Calculated results with some random noise added

B4 ZnO, Li_{i}-Ag_{Zn} | approximate HSE06 | association energy (energy cost of separating the pair) for neutral pair from neutral constituents: 2.31 eV
hcp Ti, vacancy-assisted diffusion of substitutional Zr on Ti sites | approximate r2SCAN | 3D migration barrier: 0.6 eV
rock-salt MgO, Sc_{Mg}-Li_{Mg} | approximate HSE06 | association energy (energy cost of separating the pair) for neutral pair from neutral constituents: 6.36 eV
baddeleyite-type HfO2, N_{i}-Ti_{Hf} | approximate HSE06 (remark: Ti_Hf–N_i can rearrange into a lower defect) | E(2+/1+) - E_VBM: 1.79 eV